# Neural-network predictions for possibly hypothetical materials

[ML-HSE06] KGa2AsSe2(116) slab in I-4m2, from the bulk band edges: ionization energy = 5.13 eV
[ML-r2SCAN] SrCa2In6Ag12 in R3m: plasma frequency = 4.44 eV
[ML-r²SCAN with HSE06 band edges] Ti5Ge3 on 6H-SiC(0001) (remark: this method failed a lab check): electron barrier = 0.71 eV
[ML-r2SCAN] ScGa on BeTe(001): interface energy = -0.25 J/m²